Machine-learning estimates, not calculations

formula; symmetry; system; functional; result
diamond cubic elemental silicon; -; Ga_Si–N_i center; surrogate hybrid DFT (HSE06); binding energy E_b for (Ga_Si–N_i)[0] from Ga_Si[-1] + N_i[+1] (isolated defects minus complex) 0.93 eV
α-SnO; P4/nmm; As on O's site next to a vacancy of O; ML-predicted hybrid DFT (HSE06); binding energy E_b for neutral defects (isolated defects minus complex) 0.91 eV
β-trisilicon tetranitride; -; Ga_Si–Ta_Si center; ML-estimated hybrid DFT (HSE06); binding energy E_b for (Ga_Si–Ta_Si)[+1] from Ga_Si[0] + Ta_Si[+1] (isolated defects minus complex) 0.16 eV
rock-salt magnesia; -; Cd_Mg–F_O center; estimated hybrid DFT (HSE06); binding energy E_b for (Cd_Mg–F_O)[+2] from Cd_Mg[+1] + F_O[+1] (isolated defects minus complex) -0.38 eV
α-Al2O3; R-3c; S on O's site next to interstitial C; estimated hybrid DFT (HSE06); binding energy E_b for neutral defects (isolated defects minus complex) 0.66 eV
hexagonal lanthanum(III) oxide; P-3m1; N_O–Fe_i center; ML-predicted hybrid DFT (HSE06); binding energy E_b for (N_O–Fe_i)[+3] from N_O[+1] + Fe_i[+2] (isolated defects minus complex) 0.75 eV
zinc-blende cadmium(II) telluride; F-43m; Si_Te–K_i center; ML-predicted hybrid DFT (HSE06); binding energy E_b for (Si_Te–K_i)[+1] from Si_Te[0] + K_i[+1] (isolated defects minus complex) 0.35 eV
orthorhombic HfO2 (hafnium dioxide); Pca21; Be_Hf–P_Hf center; ML-predicted hybrid DFT (HSE06); binding energy E_b for (Be_Hf–P_Hf)[+1] from Be_Hf[0] + P_Hf[+1] (isolated defects minus complex) 1.12 eV
zinc-blende gallium(III) arsenide; -; N_As–Zr_Ga center; ML-predicted hybrid DFT (HSE06); binding energy E_b for neutral defects (isolated defects minus complex) 0.43 eV
zinc-blende indium(III) phosphide; -; Ga_P–Vac_In center; surrogate hybrid DFT (HSE06); binding energy E_b for (Ga_P–Vac_In)[-1] from Ga_P[0] + Vac_In[-1] (isolated defects minus complex) 2.54 eV
monoclinic HfZrO4 (hafnium zirconate); Pc; Al_Zr–Fe_i center, ordered alloy; ML-hybrid DFT (HSE06); binding energy E_b for neutral defects (isolated defects minus complex) 3.49 eV
2H-molybdenum(IV) sulfide; -; Ca_Mo–F_S center; surrogate hybrid DFT (HSE06); binding energy E_b for (Ca_Mo–F_S)[-1] from Ca_Mo[-2] + F_S[+1] (isolated defects minus complex) 2.15 eV
4H-carborundum; -; Ga_Si–Ni_C center; ML-predicted hybrid DFT (HSE06); binding energy E_b for E_F at midgap (isolated defects minus complex) 0.75 eV
wurtzite gallium(III) nitride; -; As_Ga–Li_Ga center; ML-estimated hybrid DFT (HSE06); binding energy E_b for neutral defects (isolated defects minus complex) 5.38 eV
quartz (silicon dioxide); P3221; Ag_Si–Hf_Si center; estimated hybrid DFT (HSE06); binding energy E_b for E_F at midgap (isolated defects minus complex) 0.42 eV
HfSiO4; I41/amd; P on Si's site next to Sc on Si's site; surrogate hybrid DFT (HSE06); binding energy E_b for (P_Si–Sc_Si)[-4] from P_Si[-3] + Sc_Si[-1] (isolated defects minus complex) -0.55 eV
beta-gallia; -; Mo_Ga–Sc_Ga center; ML-predicted hybrid DFT (HSE06); binding energy E_b for (Mo_Ga–Sc_Ga)[0] from Mo_Ga[0] + Sc_Ga[0] (isolated defects minus complex) 0.05 eV
cuprite (dicopper oxide); -; C_O–Zr_Cu center; ML-estimated hybrid DFT (HSE06); binding energy E_b for (C_O–Zr_Cu)[-1] from C_O[-1] + Zr_Cu[0] (isolated defects minus complex) 1.46 eV
2H-aluminium nitride; -; B_Al–Sn_Al center; ML-hybrid DFT (HSE06); binding energy E_b for (B_Al–Sn_Al)[+1] from B_Al[0] + Sn_Al[+1] (isolated defects minus complex) 0.21 eV
cubic C (carbon); Fd-3m; N_C–Si_C center; ML-estimated hybrid DFT (HSE06); binding energy E_b for (N_C–Si_C)[+1] from N_C[+1] + Si_C[0] (isolated defects minus complex) 1.14 eV
sinoite (disilicon dinitride oxide); -; Se_N–Sn_Si center; surrogate hybrid DFT (HSE06); binding energy E_b for (Se_N–Sn_Si)[+1] from Se_N[+1] + Sn_Si[0] (isolated defects minus complex) 0.02 eV
bixbyite In2O3; Ia-3; P on O's site next to Sn on In's site; estimated hybrid DFT (HSE06); binding energy E_b for (P_O–Sn_In)[+6] from P_O[+5] + Sn_In[+1] (isolated defects minus complex) -1.39 eV
tetragonal ZrSiO4 (zirconium orthosilicate); I41/amd; Al_Si–Zn_Zr center; surrogate hybrid DFT (HSE06); binding energy E_b for (Al_Si–Zn_Zr)[-3] from Al_Si[-1] + Zn_Zr[-2] (isolated defects minus complex) -0.57 eV
zinc-blende ZnS; -; Nb_Zn–Sn_Zn center; ML-hybrid DFT (HSE06); binding energy E_b for E_F at the VBM (isolated defects minus complex) -0.62 eV
monoclinic InGaZnO4 (indium gallium zinc oxide); P2/m; Be_In–W_In center, ordered alloy; estimated hybrid DFT (HSE06); binding energy E_b for (Be_In–W_In)[+1] from Be_In[-1] + W_In[+2] (isolated defects minus complex) 0.94 eV
α-quartz germanium oxide; -; Lu_Ge–Be_i center; ML-predicted hybrid DFT (HSE06); binding energy E_b for (Lu_Ge–Be_i)[+1] from Lu_Ge[-1] + Be_i[+2] (isolated defects minus complex) 2.23 eV
baddeleyite (zirconium oxide); -; F_O–S_O center; surrogate hybrid DFT (HSE06); binding energy E_b for (F_O–S_O)[0] from F_O[0] + S_O[0] (isolated defects minus complex) 0.32 eV
diamond-cubic Ge; Fd-3m; P on Ge's site next to interstitial Li; surrogate hybrid DFT (HSE06); binding energy E_b for E_F at midgap (isolated defects minus complex) -0.38 eV
zinc-blende gallium(III) phosphide; F-43m; Cd_Ga–Sr_Ga center; ML-hybrid DFT (HSE06); binding energy E_b for (Cd_Ga–Sr_Ga)[0] from Cd_Ga[-1] + Sr_Ga[+1] (isolated defects minus complex) 0.45 eV
wurtzite zinc(II) oxide; -; Li_Zn–Ta_Zn center; ML-hybrid DFT (HSE06); binding energy E_b for E_F at the CBM (isolated defects minus complex) 0.74 eV
rutile titania; -; B_Ti–Nb_Ti center; ML-estimated hybrid DFT (HSE06); binding energy E_b for Fermi level at the host's own trapped hole's level (isolated defects minus complex) 0.16 eV